Neural-network predictions for known or invented materials (not calculations):

the interface between crystalline Ti3MoN4 and a-HfSiO4 was studied in ML-r2SCAN (remark: a learned potential made the glass), where its rigid work of separation equals 1.04 J/m^2.
the interface between crystalline TcW and a-Al2O3 was studied in ML-r2SCAN (remark: a learned potential made the glass), where its rigid work of separation equals 2.34 J/m^2.
Within ML-r2SCAN, the interface between Co3Hf and a-HfO2, with 2 O/nm² at the interface (remark: a learned potential made the glass) is found to have a rigid work of separation of 3.46 J/m^2.
Within ML-r2SCAN, the interface between CoPb and a-HfO2 (remark: a learned potential made the glass) is found to have a rigid work of separation of 0.19 J/m^2.
Within ML-r2SCAN, the interface between crystalline Mg3W and a-ZrO2 (remark: a learned potential made the glass) is found to have a rigid work of separation of 2.75 J/m^2.
the interface between Ru3Ba and a-HfO2 was studied in ML-r2SCAN (remark: a learned potential made the glass), where its rigid work of separation equals 1.98 J/m^2.
CuHf on amorphous ZrO2 was studied in ML-r2SCAN (remark: a learned potential made the glass), where its rigid work of separation equals 3.78 J/m^2.
Within ML-r2SCAN, AgSr on amorphous HfSiO4 (remark: a learned potential made the glass) is found to have a rigid work of separation of 2.02 J/m^2.
the interface between crystalline TiN and a-HfO2 was studied in ML-r2SCAN (remark: a learned potential made the glass), where its rigid work of separation equals 1.80 J/m^2.
Within ML-r2SCAN, the interface between crystalline MgMo and a-HfO2, with 2 O/nm² at the interface (remark: a learned potential made the glass) is found to have a rigid work of separation of 3.00 J/m^2.
Within ML-r2SCAN, the interface between Ba3Nb and a-HfSiO4 (remark: a learned potential made the glass) is found to have a rigid work of separation of 2.58 J/m^2.
Within ML-r2SCAN, the interface between MoMg and a-ZrO2 (remark: a learned potential made the glass) is found to have a rigid work of separation of 2.09 J/m^2.
the interface between crystalline Mo3WN4 and a-HfO2, with 7 O/nm² at the interface was studied in ML-r2SCAN (remark: a learned potential made the glass), where its rigid work of separation equals 3.59 J/m^2.
the interface between largely disordered AuTl and a-HfO2 was studied in ML-r2SCAN (remark: a learned potential made the glass), where its rigid work of separation equals 0.40 J/m^2.
Within ML-r2SCAN, the interface between AgIr and a-ZrO2, with 7 O/nm² at the interface (remark: a learned potential made the glass) is found to have a rigid work of separation of 2.42 J/m^2.
the interface between Al and a-ZrO2, with 4.5 O/nm² at the interface was studied in ML-r2SCAN (remark: a learned potential made the glass), where its rigid work of separation equals 3.32 J/m^2.
the interface between crystalline Ta3NbC4 and a-HfSiO4, with 4.5 O/nm² at the interface was studied in ML-r2SCAN (remark: a learned potential made the glass), where its rigid work of separation equals 1.92 J/m^2.
Within ML-r2SCAN, the interface between crystalline Ti3ScC4 and a-HfO2 (remark: a learned potential made the glass) is found to have a rigid work of separation of 3.89 J/m^2.
the interface between Hf3Y and a-Al2O3 was studied in ML-r2SCAN (remark: a learned potential made the glass), where its rigid work of separation equals 3.69 J/m^2.
HfRu on amorphous Al2O3 with 4.5 O/nm² between them was studied in ML-r2SCAN (remark: a learned potential made the glass), where its rigid work of separation equals 3.37 J/m^2.
Within ML-r2SCAN, the interface between largely disordered MgRu and a-ZrO2, with 7 O/nm² at the interface (remark: a learned potential made the glass) is found to have a rigid work of separation of 4.25 J/m^2.
the interface between Ga and a-Al2O3, with 4.5 O/nm² at the interface was studied in ML-r2SCAN (remark: a learned potential made the glass), where its rigid work of separation equals 2.29 J/m^2.
the interface between Pb3Bi and a-Al2O3 was studied in ML-r2SCAN (remark: a learned potential made the glass), where its rigid work of separation equals 0.25 J/m^2.
crystalline HfNbN2 on amorphous ZrO2 was studied in ML-r2SCAN (remark: a learned potential made the glass), where its rigid work of separation equals 1.81 J/m^2.